Surrogate-model predictions for real and hypothetical materials (not calculations):

- Mg$_2$AgIn (Pmm2): ML-PBEsol+SOC intrinsic resistivity at 300 K 9.5 μΩ cm
- In$_{0.625}$Al$_{0.375}$As$_{0.5625}$P$_{0.4375}$/Cd$_{0.1875}$Mg$_{0.8125}$S$_{0.125}$Se$_{0.875}$ (substrate: GaAs$_{0.125}$P$_{0.875}$(001)): ML-HSE06+SOC (remark: this method failed a lab check) valence band offset E$_v$(In$_{0.625}$Al$_{0.375}$As$_{0.5625}$P$_{0.4375}$) − E$_v$(Cd$_{0.1875}$Mg$_{0.8125}$S$_{0.125}$Se$_{0.875}$) 1.35 eV
- a-Si$_{32.9}$Ti$_{3.3}$O$_{46.6}$N$_{17.2}$: an ML model of a learned potential density 2.55 g/cc
- InMo(BO$_3$)$_2$ (R$\bar{3}$): ML-r²SCAN+U effective mass (holes) 5.2 m0
- orthorhombic FeAl$_6$(100)/tetragonal zirconia(100): ML-r²SCAN+rVV10 (remark: this method failed a lab check) work of separation per unit area 1.65 J/m2
- NbRu$_2$Ir (110) surface (P4/mmm): ML-r2SCAN surface energy γ 2.88 J/m2
- Hf$_4$Sn$_3$PbS$_{12}$ (I4cm): ML-r²SCAN+rVV10 predicted electronic band gap 1.03 eV
- Al0.0625Ga0.9375As0.5625Sb0.4375/AlAs on InP(001): ML-HSE06+SOC (remark: this method failed a lab check) conduction band offset E$_c$(AlAs) − E$_c$(Al$_{0.0625}$Ga$_{0.9375}$As$_{0.5625}$Sb$_{0.4375}$) 0.10 eV
- RuNb$_3$(PO$_4$)$_6$ (3$\bar{1}$$\bar{2}$1) surface (R3): ML-r2SCAN VBM depth below vacuum 6.52 eV
- Mg3S2Se (Cc): ML-r²SCAN and r²SCAN+rVV10 optical dielectric constant 3.95
- Y2Sc8In5GaAg4 (Fmm2): ML-r2SCAN heat of formation -0.45 eV per atom
- ML α-In$_2$Se$_3$ (octahedral indium down)/titanium nitride (100): ML-r²SCAN+rVV10 with HSE06 band edges (remark: this method failed a lab check) n-type Schottky barrier -0.55 eV
- YScZrO5 (P-1): ML-r2SCAN optical dielectric constant 4.23
- ZnSnP$_2$ (I$\bar{4}$2d), Ir on the P site (Ir$_{\mathrm{P}}$): ML-HSE06 (remark: further charges may be stable) (-1/0) thermodynamic transition level above the valence band edge 0.95 eV
- NbFeRuAl (F$\bar{4}$3m), temperature: 300: ML-r2SCAN average lattice thermal conductivity κ$_L$ at 300 K without isotope scattering (Boltzmann transport equation, r2SCAN) 40 W/mK
- PdCuC (P-3), neutral Pd vacancy, Pd-rich: ML-r2SCAN energy of formation 1.40 eV
- LiFe$_2$Ga (100) surface (I$\bar{4}$m2): ML-r2SCAN surface energy γ 1.41 J/m2
- copper(001) deposited on rock salt-type strontium oxide (001): ML-r²SCAN+rVV10 with HSE06 band edges n-type Schottky barrier 2.20 eV
- HoMn$_2$ (100) surface (Fd$\bar{3}$m): ML-r2SCAN work function Φ 3.29 eV
- P63/mmc Mg(0001) on P4/mmm CoMg(101): ML-r²SCAN+rVV10 (remark: this method failed a lab check) work of separation per unit area 2.06 J/m2
- CsKLiAlH2F4 (I-4m2), (100) surface: ML-r²SCAN+rVV10 surface energy γ 0.46 J/m2
- a-Hf$_{28.8}$Al$_{9.6}$O$_{40.6}$N$_{20.9}$: ML-r²SCAN+rVV10 (remark: a learned potential made the glass) Young's modulus E 165 GPa
- VPt$_5$ (041) surface (Cmmm): ML-RPBE E$_{ads}$ of OH (RPBE) -0.55 eV
- CuNbSe$_2$ (P3): ML-r2SCAN B$_0$ 92 GPa
- amorphous germanium-silicon-antimony-selenium-sulfur (14 at.% Ge, 5 at.% Si, 5 at.% Sb, 17 at.% Se and 59 at.% S): ML-HSE06 (remark: a learned potential made the glass) predicted bandgap without tail states 2.77 eV
- Ba$_6$Zn$_{12}$FeAg$_3$Sn$_9$ (P1): ML-r2SCAN predicted electronic band gap 0.00 eV
- amorphous Al95Ni5 oxide: ML-r2SCAN (remark: a learned potential made the glass) formation energy per atom (ΔE$_f$) -3.06 eV per atom
- LaNiGa (P4/nmm): ML-r2SCAN B$_0$ 59 GPa
- ML bismuth oxychloride/ruthenium(11$\bar{2}$0): ML-r²SCAN+rVV10 work of separation without relaxation 0.87 J/m2
- Ga2Si6Sn6Sb (Pmmn): ML-r2SCAN shear elastic modulus 35.4 GPa
- lanthanum/aluminum arsenide (001) contact: ML-r2SCAN specific interfacial energy -2.63 J/m2
- ScHf$_2$In$_3$N$_6$ (001) surface (C2/m): ML-r2SCAN work function Φ 3.95 eV